Estimated by a model fitted to DFT

According to estimated r²SCAN+rVV10, orthorhombic NiSi(001)/C15 LuIr2(110) has an ideal work of separation (W_sep) of 4.13 J/m².
At the estimated r²SCAN+rVV10 level, rhombohedral GeTe(11-20)/cubic SrO(100) shows an ideal work of separation (W_sep) of 0.4 J/m².
At the estimated r²SCAN+rVV10 level, tetragonal CuGaS2(110)/monoclinic Cu2SiSe3(010) shows an ideal work of separation (W_sep) of 1.26 J/m².
At the estimated r²SCAN+rVV10 level, rhombohedral B13C2(0001)/rhombohedral ZnTiO3(0001) (remark: this method failed a lab check: work of separation) shows an ideal work of separation (W_sep) of 2.76 J/m².
At the estimated r²SCAN+rVV10 level, AlB2-type YSi2(11-20)/hcp Os(0001) shows an ideal work of separation (W_sep) of 3.55 J/m².
At the estimated r²SCAN+rVV10 level, I4/mcm Co2B(211) on P-3m1 HfS2(0001) (remark: this method failed a lab check: work of separation) shows an ideal work of separation (W_sep) of 0.86 J/m².
According to estimated r²SCAN+rVV10, fcc Pd(111)/monoclinic Ga4GeO8(001) (remark: this method failed a lab check: work of separation) has an ideal work of separation (W_sep) of 1.46 J/m².
At the estimated r²SCAN+rVV10 level, Cu(111)/β-silicon nitride-structured Si3N4(0001) (remark: this method failed its lab check) shows a separation work of 1.5 J/m².
At the estimated r²SCAN+rVV10 level, Pm-3m NdZn(111) on Fm-3m Cu(111) shows an ideal work of separation (W_sep) of 2.56 J/m².
At the estimated r²SCAN+rVV10 level, tetragonal Mo5Ge3(100)/tetragonal Ta2Se(001) shows an ideal work of separation (W_sep) of 1.07 J/m².
According to estimated r²SCAN+rVV10, hexagonal Pd2Ge(11-21)/tetragonal CdAs2(110) (remark: this method failed a lab check: work of separation) has an ideal work of separation (W_sep) of 1.34 J/m².
At the estimated r²SCAN+rVV10 level, tetragonal PdHg(101)/cubic Ca(111) shows an ideal work of separation (W_sep) of 2.11 J/m².